Machine-learning estimates for real and hypothetical materials (not first-principles results):

When Cd on Cs's site in CsCdV3O9 (space group Pnma) is calculated with ML-HSE (remark: further charges may be stable), the (0/+) thermodynamic transition level above the valence band edge is 2.97 eV. When Nd_Zn in Zn2Sn2AsP3 (space group #5) is calculated with ML-r²SCAN with HSE06 band edges (remark: further charges may be stable; 4f levels left out), the (0/+) thermodynamic transition level above the valence band edge is 1.36 eV. When Zr_i in Zr9Ge3P4W2O40 (space group #1) is calculated with ML-HSE (remark: further charges may be stable), the (0/+) thermodynamic transition level above the valence band edge is 4.29 eV. When Fe_V in GaIrV2O8 (space group #8) is calculated with ML-HSE (remark: further charges may be stable), the (0/+) thermodynamic transition level above the valence band edge is 0.08 eV. We ran ML-r²SCAN with HSE06 band edges on Se_As in As2O5 (space group #19) (remark: further charges may be stable) and found that its (0/+) thermodynamic transition level above the valence band edge is 3.00 eV. When N_O in ScTaO4 (space group #88) is calculated with ML-HSE (remark: further charges may be stable), the (0/+) thermodynamic transition level above the valence band edge is 1.98 eV. When Y_S in Y9AlGe3S21 (space group #146) is calculated with ML-HSE (remark: further charges may be stable), the (0/+) thermodynamic transition level above the valence band edge is 2.41 eV. We ran ML-r²SCAN+rVV10 with HSE06 band edges on interstitial H in Mo2SeS3 (space group P3m1) (remark: further charges may be stable) and found that its (0/+) thermodynamic transition level above the valence band edge is 1.01 eV.